Estimates, from a fitted model

Columns: ML-estimated formation enthalpy [eV/atom]; ML-estimated atomic volume Ω [Å³/atom]; ML-estimated θ_D [kelvins]; ML-estimated rigidity [GPa]; ML-estimated thermal conductivity λ [W/(cm K)]
Cd4SiAs2S9 | -0.57 23 230 17.2 0.0077
Co4RuO6 | -1.27 10.1 430 58 0.0487
Lu2FeNi | -0.26 18.6 250 39.9 0.173
Tl4CoBr6 | -0.83 32 110 7.4 0.00370
Rb2CCl6 (space group P-3m1) | -1.34 27 150 5.1 0.0064
CoTeH2O5 | -1.20 9.9 420 40.4 0.0304
Sn0.15Ge0.85Se2 | -0.35 28 180 12.5 0.0156
trigonal Zr6N (space group #162) | -0.64 20 300 56 0.093
La5Cd3 | -0.28 32 150 16.4 0.080
K3WO3N | -1.79 19.8 230 12.9 0.0130
Li2Yb6Sn | -0.30 32 150 14.9 0.0141
tetragonal Pr2Cu2GeS7 (space group #113) | -1.31 21 300 31.5 0.0103
monoclinic Sb0.3S0.7Pt5 (space group #5) | -0.09 15.5 180 41.4 0.105
Zn2PdO3 | -1.36 11.4 380 46.5 0.075
Ni2TiGe | -0.57 12.6 310 47.6 0.093
Zr5Ga3 (space group P63/mcm) | -0.58 20 340 64 0.052
FeBrO3 | -0.68 14.4 280 21.4 0.0314
stannite CoAg2SnS4 | -0.40 22 230 18.7 0.0099
OsSn2 | -0.01 20 280 64 0.192
AlCaClO4Si | -3.24 12.6 600 61 0.0428
RbCuF3 | -2.39 14.4 300 26.7 0.0203
trigonal PbBi4Se7 (space group #164) | -0.33 29 170 20.6 0.0095
Si2P2O7 | -2.64 14.4 410 22.7 0.059
Sr2CoTeS6 | -1.12 23 260 21.8 0.0107
NbPS5 | -0.63 24 230 12.8 0.0281
Sb2Ni4FeS10 | -0.44 17.9 320 32.6 0.0218
Mg0.15Co0.85S0.89 | -0.64 15.0 390 48.5 0.0292
Y3Cu6Mo4Br3O21 | -1.97 14.9 310 27.9 0.0194
Ca3Al2Sn7O4F20 | -2.94 16.0 260 19.0 0.0095
Ba3Sn4 | -0.70 37 170 16.7 0.0090
MnFeCu2O4 | -1.41 11.5 390 40.7 0.0448
Dy2Zr2O7 | -3.83 13.1 520 92 0.0194